To the reader: each result here is what a machine-learned model estimates the named functional would give, not a calculation or measurement. Some random noise has been added.

Checked the surrogate HSE06 binding energy (positive if they attract) (between neutral defects) for a Ni–Ti defect pair (Ni(Zr)–Ti(Zr)) in zirconium silicate (I4_1/amd) and got 1.00 eV.
Based on surrogate r²SCAN+rVV10, the work of separation after relaxation for Nb (110)/NaCl (110) (rock salt structure) with 6.1 atoms/nm² of fluorine between film and substrate (remark: this method failed a lab check: a work of adhesion's change between two substrates) is estimated at 0.64 J m-2.
Surrogate HSE06 | a substitutional oxygen impurity at the carbon site adjacent to a substitutional tungsten impurity at the silicon site in 4H-SiC (P63mc, no. 186) | pair binding energy (positive means attraction) for neutral defects | 2.1 eV
As for an overlayer of NiAl (110) on TaN (11-20) (ε-TaN structure) with 0.56 ML of zirconium at the buried interface (remark: not checked against measurements), the work of separation after relaxation with surrogate r²SCAN comes out at 3.20 J m-2.
If you need the complex binding energy for neutral defects (positive means attraction) for interstitial Nb next to interstitial Sc in h-BN (P63/mmc), surrogate HSE06 gives 2.5 eV.
For Bi on Zn's site next to interstitial vanadium in wurtzite ZnO (P63mc), we find the surrogate HSE06 pair binding energy (energy cost of separating the pair) for neutral pair from neutral constituents to be 0.36 eV.
For the Ba (110)/MgSiN2 (100) (β-NaFeO2 structure) interface with 8.3e14 hydrogen atoms per square centimetre (remark: this method failed its lab check), we find the surrogate r²SCAN+rVV10 relaxed adhesion energy (work per area to split the interface, minimized over which surface keeps the impurity) to be about 1.62 J m-2.
For the NSi2V cluster in diamond-cubic Ge (Fd-3m), the total binding energy (energy released on assembling the neutral cluster from isolated neutral defects) expected from surrogate HSE06 is 1.27 eV.
In this work, the binding energy (positive means attraction) for neutral pair from neutral constituents for the carbon–magnesium complex (C_Ge–Mg_Ge) in Ge at the surrogate HSE06 level is 1.01 eV.
This section concerns Mg on Ge's site next to W on Si's site in zinc-blende SiGe (F-43m, an ordered alloy), whose binding energy of the complex (neutral defects, energy released on pairing) in surrogate HSE06 is 2.23 eV.
